A machine-learned model estimated all of the following values to approximate the stated functional; they are not calculations or measurements. Some random noise has been added.

Checked the estimated HSE06 pair binding strength (energy by which the neutral pair lies below its separate neutral constituents) for a defect pair in SiGe (F-43m) with La substituting for Si next to the S interstitial and got 1.70 eV.
The entry for a defect pair in SiGe (F-43m) with a single In atom replacing Ge next to Al at a site normally held by Si records the estimated HSE06 association energy (energy released on pairing, with all species neutral) as 0.1 eV.
If you need the association energy (energy released on pairing, with all species neutral) for an extra Al atom between lattice sites with the C_Ge substitutional defect as its nearest neighbour in germanium, estimated HSE06 gives 1.26 eV.
Q: What is the estimated HSE06 binding energy (separated minus paired, all defects neutral) for a single Zn atom replacing Si directly beside substitutional P in silicon? A: 2.1 eV.
For La at a site normally held by Si adjacent to the Cu_i defect in silicon, the estimated HSE06 pair binding strength (energy by which the neutral pair lies below its separate neutral constituents) is 2.58 eV.
For a cluster of two Ga substituted next to a vacancy in silicon after capturing a single Na interstitial, we find the estimated HSE06 capture energy (drop in energy on adding one neutral interstitial to the neutral cluster) to be 2.6 eV.
We report the estimated HSE06 pairing energy (isolated neutral defects minus neutral pair, positive if bound) for the nearest-neighbour pair of an extra H atom between lattice sites and Cd substituting for Si in SiGe (F-43m) as 1.4 eV.
In estimated HSE06, the incremental binding energy (separate cluster and interstitial minus the combined complex, all neutral) associated with the complex formed when one vanadium atom in an interstitial position joins a vacancy decorated with three As on adjacent substitutional sites in Si is 1.8 eV.
The estimated HSE06 data give the total association energy (energy released when the vacancy and all dopants come together, all species neutral) for the dopant-decorated vacancy Ga4V in Si (Fd-3m) as 5.75 eV.
